KGe2N3 (Cmc2_1, No. 36) by ML-r2SCAN meta-GGA → largest longitudinal g 14 mV m/N
Ni8SnBr2 (Immm, No. 71) by ML-r2SCAN meta-GGA → highest plasma frequency 3.17 eV